Machine-learning estimates, not calculations

{"formula": "baddeleyite-type HfO2", "case": "La at a Hf site next to interstitial Cr", "xc": "ML-HSE06", "energy released by the reaction La_Hf(-1) + Cr_i(+3) → La_Hf–Cr_i(+2) [eV]": 1}
{"formula": "4H-SiC", "sg": "P63mc", "case": "Cl on C's site next to Ti on Si's site", "xc": "ML-estimated HSE06", "energy lowering upon pairing, Cl_C(+3) + Ti_Si(0) → Cl_C–Ti_Si(+3) [eV]": 0.95}
{"formula": "HfZrO4", "sg": "Pc", "case": "La_Hf substitutional defect in the first coordination shell of the Na-on-Hf substitution, an ordered alloy", "xc": "ML-HSE06", "remark": "shallow levels aren't counted", "+1/0 level relative to the VBM [eV]": 0.62}
{"formula": "α-quartz SiO2", "case": "Cu on Si's site next to Sn on Si's site", "xc": "ML-predicted HSE06", "remark": "shallow levels aren't counted", "thermodynamic -2/-3 level above the valence band [eV]": 4.94}
{"formula": "wurtzite AlN", "case": "B on Al's site next to O on N's site", "xc": "ML-predicted HSE06", "remark": "shallow levels aren't counted", "ε(+1/-1) − E_V [eV]": 5.05}
{"formula": "quartz-type GeO2", "case": "single S atom replacing O immediately neighbouring the Hf_Ge substitutional defect", "xc": "estimated HSE06", "neutral-state association energy [eV]": -0.24}
{"formula": "θ-Al2O3", "case": "first-neighbour pair formed by substitutional Ge on the Al site and the Li_i defect", "xc": "surrogate HSE06", "binding energy when E_F lies at mid-gap [eV]": -0.55}